Values estimated by a neural network for known or invented materials (not first-principles results).

When tetragonal LuAgRb2F6 (I4/m, no. 87) is calculated with ML-r2SCAN, the electronic permittivity is 2.27.
When the (110) surface plane of orthorhombic MoMg3N4 (Pmn21, no. 31) (from the bulk band edges) is calculated with ML-r2SCAN, the ionization energy is 4.89 eV.
When Li_Mg in monoclinic Mg18SiAs10P3 (P21/c, no. 14) (in the growth regime where the defect forms most readily) is calculated with ML-r2SCAN with HSE06 band edges (remark: further charges may be stable), the formation energy with Fermi level in mid gap is 0.40 eV.
When trigonal PtNi3Tl2S6 (P-3m1, no. 164) is calculated with ML-r2SCAN, the static permittivity is 19.0.
We ran an ML model of the study of adsorption in HSE06+D4 (starting from r2SCAN's structures) on the (103) surface of Mn3Ge5 (P4/mmm) and found that its adsorption energy of O by HSE06+D4 is -0.07 eV.
We ran ML-r2SCAN on tetragonal Zn3Au6Cu6Co (P4/mmm, no. 123) and found that its bulk modulus is 150 GPa.
When TaAs(101) (I41md) grown on KO(111) (Cmce) is calculated with ML-r2SCAN+rVV10 (remark: this method failed a lab check), the work of separation is 0.56 J/m².
When Ru_Nb in cubic NbGaBa2O6 (Fm-3m, no. 225) is calculated with ML-HSE06 (remark: further charges may be stable), the transition level above valence band (0/-1) is 1.82 eV.
We ran an ML model of a learned potential on Si-Y-Ti-Ga-O-N glass (cation ratio Si:Y:Ti:Ga = 58:25:9:8, N/(N+O) = 0.36) and found that its density is 3.60 g/cm³.
We ran ML-HSE06 on N_S in orthorhombic ZnMg2SeS2 (Cmc21, no. 36) (remark: further charges may be stable) and found that its transition level above valence band (0/-1) is 0.83 eV.
We ran ML-r2SCAN, from the Fermi surface on LaRh3Sn2 (P6mm) and found that its mean plasma frequency is 4.43 eV.
When CdF2(111) (Fm-3m) with a NbSe2(0001) (P63/mmc) overlayer is calculated with ML-r2SCAN+rVV10 with HSE06 band edges (remark: this method failed a lab check), the electron barrier is 1.83 eV.
When YFeO3(001) (Pnma) with a TaRu(101) (P4/mmm) overlayer is calculated with ML-r2SCAN+rVV10 with HSE06 band edges (remark: this method failed a lab check), the electron barrier is 0.89 eV.
We ran an ML model of the study of adsorption in HSE06 (starting from r2SCAN+rVV10's structures) on the (110) surface plane of tetragonal PtPdNiTa (I-4m2, no. 119) and found that its adsorption energy of CO by HSE06 is -1.81 eV.
We ran ML-HSE06 on monoclinic TlFr5F6 (C2/m, no. 12) and found that its estimated band gap is 5.54 eV.
We ran an ML model of a dielectric-dependent hybrid+SOC on the β-Al1.5In0.25Ga0.25O3/β-Al1.25In0.25Ga0.5O3 heterojunction (substrate: β-Al0.5Ga1.5O3(−201)) (remark: this method failed a lab check) and found that its hole barrier from the first layer into the second is -0.06 eV.